Estimates, from a fitted model

For each compound: ML-estimated rigidity [GPa]; ML-estimated volume per atom [Å³ per atom]; ML-estimated Debye θ [K]; ML-estimated highest phonon frequency [cm⁻¹]; ML-estimated thermal conductivity κ [W/(m K)]
BeTiPt2Sb2 (F-43m) 54 18.47 281 377 5.1
HfO (hafnium(II) oxide) 132 12.10 419 474 13
MoC 238 10.25 756 591 130
V₀.₉₇Nb₀.₀₃N (vanadium niobium nitride) 155 8.97 739 422 24
Y₂Se₃ (yttrium sesquiselenide) 25.8 27.8 246 224 2.6
Ti₃Si₀.₈₆Ge₀.₁₄C₂ 140 12.02 773 676 36
CuSi₂ (copper silicide) 54 15.55 475 430 30
AgSn intermetallic 20.5 22.2 187 158 55
Mg₂K₂Se₃O₁₂ 25.9 14.30 360 976 2.0
Bi1.9Sb0.1S3 19.4 25.1 191 303 0.74
ZnNbSb₂Pt₂ 47.6 19.81 244 233 2.4
CuIn₃P₂Se₂ 27.3 24.8 252 328 4.8
Fe₂.₉₂₅Ca₀.₀₄₈₆Sr₀.₀₃₂₄Mg₀.₀₆₉Al₁.₉Si₃O₁₂ (Ia3̄d) 94 9.61 713 1023 4.4
SeF4 (P212121) 7.1 15.61 186 750 1.3
Ba₀.₉₂Ni₄Sb₁.₉₁Sn₁₀.₀₉ 39.7 22.6 250 210 18
Ho₃CuC (holmium copper carbide) 42.1 21.5 269 377 2.2